Approximate values from a learned model for known or invented materials (not simulated directly):

[ML-r2SCAN+rVV10 with HSE06 band edges] Bi₄Se₃(0001) deposited on rhombohedral LaAlO₃(0001) (remark: this method failed a lab check): electron injection barrier = 2.20 eV
[ML-r²SCAN] monoclinic K₃TeSnOBr in Pm, monoclinic: shear elastic modulus = 9.1 GPa
[ML-RPBE] hexagonal Pd₂PtTe₃ in P6₃22, hexagonal, (112̄0) surface plane: energy of sulfur adsorption with the revised Perdew–Burke–Ernzerhof (RPBE) functional = 0.24 eV
[ML-HSE06] melt-quenched amorphous Ge₀.₉₄Sc₀.₀₆O₁.₆₃₅N₀.₂₂₃ (remark: a learned potential made the glass): estimated bandgap energy with band tails included = 3.92 eV
[ML-r²SCAN] monoclinic PdPrTe in P2/m, monoclinic: B0 = 71 GPa
[ML-r2SCAN+rVV10] orthorhombic C₅H₆YO₃As in Pna2₁, orthorhombic: electron effective mass m* = 3.3 m₀
[ML-r2SCAN, quasi-harmonic to first order] trigonal Ba₂RhC₂ in P3̄m1, trigonal: average linear CTE at 300 K (r2SCAN) = 10.9 ppm/°C
[ML-r2SCAN+rVV10 with HSE06 band edges] Zr(0001)/ZnO(112̄0): electron injection barrier = -0.20 eV
[ML-HSE06] orthorhombic Be₃ZnS₃ in Cccm, orthorhombic: clamped-ion dielectric permittivity ε(∞) = 5.75
[an ML model of a learned potential] amorphous Al47Si36Y17 oxide: mass density (ρ) = 3.06 g/cc
[ML-r2SCAN+rVV10] bilayer Ti₂AsTe₂ (remark: this method failed a lab check): separation work = 0.371 J/m²
[ML-HSE06] Cs4PtS in P4/mmm, S vacancy (remark: further charges may be stable): E(0/-) - E_VBM = 2.68 eV